ML-r²SCAN predicts that Ag2Sr(SeO3)2 in C2/m has a CBM effective mass of 0.8 mₑ. ML-r2SCAN+rVV10 predicts that K2Li2PaTe4 in Cmm2 has a CBM effective mass of 11 mₑ. ML-r2SCAN+U+rVV10 gives Tl2WBr4Cl2 in P4/mmm a CBM effective mass of 1.6 mₑ. ML-r²SCAN predicts that K2CdO2 in P2/m has a CBM effective mass of 0.4 mₑ. ML-r2SCAN+rVV10 predicts that C11H14N4Br2 in P1 has a CBM effective mass of 6 mₑ. ML-r2SCAN+rVV10 gives PbGe2Se6 in C2/c a CBM effective mass of 0.5 mₑ. ML-r²SCAN predicts that Cs2GeF4 in P42/mcm has a CBM effective mass of 0.9 mₑ. ML-r2SCAN+rVV10 predicts that C10H18N2Se2 in C2/c has a CBM effective mass of 2.3 mₑ. ML-r2SCAN+rVV10, without spin-orbit coupling, over all directions gives Ge3N4 in Fd-3m a CBM effective mass of 0.3 mₑ. ML-r2SCAN+U predicts that Mo2O3(PO4)2 in P21/m has a CBM effective mass of 5 mₑ. ML-r2SCAN+U predicts that Ba2AgW3F18 in P42/mnm has a CBM effective mass of 17 mₑ. ML-r²SCAN gives CsAgBe2F6 in C2/c a CBM effective mass of 0.7 mₑ.